Properties predicted by machine learning for real and hypothetical materials.

We ran ML-r2SCAN+rVV10 on Cmc21 Bi2SiO5(100) on F-43m InP(110) (remark: this method failed a lab check) and found that its interfacial work of separation is 1.2 J/m^2.
When single-layer PdS2 contacted by IrO2(110) is calculated with ML-r2SCAN+rVV10 with HSE06 band edges (remark: this method failed a lab check), the Schottky barrier height for electrons is 1.1 eV.